Predictions of a model fitted to DFT (not first-principles results)

Formula & Symmetry & Case & Method & Result \\
\hline
orthorhombic Rb$_{2}$Th$_{2}$S$_{5}$ & Cmce & - & ML-r2SCAN+rVV10 & mean atomic volume 27 A^3/atom \\
trigonal ordered Cs$_{0.5}$Rb$_{0.5}$BaCl$_{3}$ & P-31c & - & ML-r2SCAN+rVV10 shifted to the HSE06 gap & Δn (long-wavelength limit) 0.009 \\
rhombohedral SmScZn$_{5}$Sb$_{5}$P$_{6}$ & R3m & - & ML-r²SCAN & worst-axis ρ$_{0λ}$ 246 ×10⁻¹⁶ Ω m² \\
CsCl-type TmTl(100)/cubic CdTe(100) & - & - & ML-r2SCAN+rVV10 & interface dipole potential -1.1 eV \\
tetragonal Cu$_{2}$PdAg & P4/mmm & - & ML-r²SCAN & bulk modulus −V(∂P/∂V) 149 GPa \\
tetragonal LiTiWO$_{4}$ & P4$_{1}$22 & at a temperature of 300 K & ML-r2SCAN+U & off-diagonal contribution to lattice thermal conductivity in percent 5 \\
tetragonal HfSnO$_{4}$ & I-4m2 & - & ML-r²SCAN & hole polaron stabilization energy 310 meV \\
BaPd4Ga8 & I4/mmm & - & ML-r²SCAN & lowest principal unscreened plasma frequency 4.0 eV \\
tetragonal YCu$_{5}$Ga$_{2}$ & P4/mmm & - & ML-r²SCAN & λ at the reflectance dip 437 nm \\
Mg3Ti3Mn2Ga2Ni8 & P-3m1 & - & ML-r²SCAN & CIE L* 76 \\
hexagonal Pd$_{2}$TiGe & P6$_{3}$/mmc & - & ML-r²SCAN & R at the reflectance dip 49 % \\
Na2GaGePbS4 & Fmm2 & - & ML-r²SCAN & estimated direct gap E$_{g}$^dir 1.7 eV \\
orthorhombic Sr$_{2}$MgN$_{2}$ & Cmce & - & ML-r²SCAN & compressional wave velocity 5.4 km/s \\
tetragonal EuNiSi$_{3}$ & I4mm & - & ML-r²SCAN & volume magnetization μ$_{0M}$ 0.00 T \\
orthorhombic SrGe & Pnma & - & ML-r²SCAN & ε$_{2}$^inter(3 eV) 14 \\
tetragonal AlTa$_{4}$Ru$_{5}$ & P4/mmm & - & ML-r²SCAN & spectral reflectance R(λ) at 650 nm 48 % \\